Neither calculated nor measured, every value below is a machine-learned model's estimate of what the named method would find. Some random noise has been added.

The ML-estimated r²SCAN data give the segregation energy (energy change on moving the dopant from inside the semiconductor to its most stable interface site) for the Mn_i defect at an interface site in the NbNi3 (relaxed from COD 1522733)/Si(100) stack (remark: an idealized interface) as -1.8 eV.
Applied to an interface between Lu and Si(100) containing the Mn_i defect (remark: an idealized interface), ML-estimated r²SCAN gives the best-site segregation energy (interface minus semiconductor interior) as -2.6 eV.
ML-estimated HSE association energy for neutral defects (isolated defects minus complex) for a complex of Ta at the Ge position and an interstitial Ta atom in zinc-blende Si<sub>0.5</sub>Ge<sub>0.5</sub> (an ordered alloy): about 1.6 eV.
Method: ML-estimated r²SCAN; property: segregation energy (minimum dopant energy over interface sites minus its energy within the semiconductor); structure: the Cu_i defect at the interface between ScPt3 and Si(111) (remark: an idealized interface); value: -1.7 eV.
We consider a cluster of one N and three P substituted next to a vacancy in diamond-cubic Ge, for which the ML-estimated HSE total complex binding energy (summed formation energies of the neutral constituents minus that of the neutral cluster) is 6.4 eV.
Our ML-estimated r²SCAN estimate of the work of separation (relaxed separated slabs minus the joined interface, per unit area, with the impurity on its preferred side) for the Fe(110)/MnP-type NiGe(011) boundary decorated with 1.2e15 hydrogen atoms per square centimetre (remark: not checked against measurements) is about 1.79 J/m^2.
ML-estimated r²SCAN puts the separation energy per unit area (after relaxation, impurity kept on the side that minimizes the energy) for the Bi(0001)/MnP-type NiGe(011) stack with 13.3 atoms/nm² of carbon between the layers (remark: not checked against measurements) at 0.3 J/m^2.
For reference, the ML-estimated r2SCAN+rVV10 work of separation (relaxed, with the impurity staying on whichever surface gives the lower energy) for the Au(111)-on-A-type sesquioxide-type La2O3(0001) interface carrying hydrogen at 9.6 atoms per nm² (remark: this method failed a lab check: a work of adhesion's change between two substrates) is 0.8 J/m^2.
Result for Au on In's site next to Ba on In's site in bixbyite In2O3 (Ia-3), ML-estimated HSE level, binding energy (positive if they attract) (between neutral defects): about 0.8 eV.
For Cr(110) on rock salt-type VC(001) with boron at an areal density of 13.0 nm^-2 between them (remark: not checked against measurements), the relaxed separation energy per unit area at the ML-estimated r²SCAN level of theory is 2.4 J/m^2.
The entry for a pair made of substitutional Cl and a Zn interstitial defect in diamond-cubic germanium records the ML-estimated HSE association energy for neutral defects (positive if bound) as about 2.7 eV.
Note that the ML-estimated r²SCAN bulk-to-interface transfer energy (dopant energy at the best interface site minus that in the semiconductor) for the Mo8P5 (relaxed from COD 1527600)/Si(111) heterointerface hosting indium occupying one Si site (remark: an idealized interface) is -1.4 eV.
Within ML-estimated r2SCAN+rVV10, the relaxed separation work for the interface between Sb(0001) and B-terminated aluminium diboride-type ZrB2(0001) containing 6.7 manganese atoms per square nanometre (remark: this method has passed no lab check, and failed one on pairs that react) comes to 2.5 J/m^2.
